formula	space group	functional	ħω_p [eV]
hexagonal Tm₄BS₃	P6₃/mmc, no. 194	ML-r2SCAN	3.28